ML-r2SCAN+rVV10 predicts that Ga₂S₅ (space group Cmc2₁, no. 36) has a lattice contribution to the thermal conductivity at 300 K (directional average, single isotope per element, r2SCAN + BTE) of 5.7 W m⁻¹ K⁻¹.
ML-r2SCAN+rVV10 predicts that amorphous Sn53As27Ge20 oxide (remark: a learned potential made the glass) has a formation energy per atom of -1.66 eV atom⁻¹.
ML-r2SCAN+rVV10 gives cubic NiAl(110) on tetragonal Nb₃B₂(100) (remark: this method failed a lab check) a work of separation of 3.76 J m⁻².
ML-r2SCAN+rVV10 predicts that Pb(100)/1L-HfS₂ has an energy per unit area to separate the interface into unrelaxed slabs of 0.41 J m⁻².
ML-r2SCAN+U gives K2UAs2O9 (space group Pmmn) a predicted E_gap of 3.00 eV.
ML-r2SCAN+U predicts that FeSc₃O₆ (space group R3̄, no. 148) has an electron effective mass m* of 24.4 m_e.
ML-r2SCAN and PBEsol+U gives K₃LiPuCr₂S₇ (space group P2₁/c, no. 14) a static dielectric constant of 13.5.
ML-HSE06 predicts that amorphous As77Ta23 oxynitride with 10% N (remark: a learned potential made the glass) has a predicted band gap including tail states of 3.71 eV.
ML-r2SCAN gives glassy Ni–Fe–Nb–B (45 at.% Ni, 29 at.% Fe, 9 at.% Nb and 17 at.% B) (remark: a learned potential made the glass; the modulus is about 15% above a fully relaxed glass's) an E of 148 GPa.
ML-r2SCAN gives YAu₂Sn (space group Fm3̄m, no. 225) a predicted E_gap of 0.00 eV.
ML-r2SCAN+rVV10 gives CuAu(101) on GeO2(100) (rutile structure) (remark: this method failed a lab check) a work of separation of 0.56 J m⁻².
ML-r2SCAN with HSE06 band edges predicts that the C₄₉-TiSi₂/AlGaN₂(101̄0) interface (remark: this method failed a lab check) has an n-type SBH of 1.33 eV.
ML-r2SCAN with HSE06 band edges predicts that As at the Te position (As_{Te}) in Zn₂MoO₄(TeO₃) (space group P2₁, no. 4) (at the defect's most favorable μ limit) (remark: further charges may be stable) has a formation energy (EF = Eg/2) of 1.74 eV.
ML-r2SCAN gives Cd₃Rh on ZrO₂, with 7 interfacial O atoms per nm² (remark: a learned potential made the glass) a work per unit area to separate the interface without relaxation of 2.95 J m⁻².
ML-r2SCAN+rVV10 gives Sn₀.₇₃Mg₀.₁₈Ga₀.₀₉Ox glass (remark: a learned potential made the glass) a formation energy per atom of -1.93 eV atom⁻¹.
ML-r2SCAN gives TiIr5Al4 (space group P4/mmm) a predicted E_gap of 0.00 eV.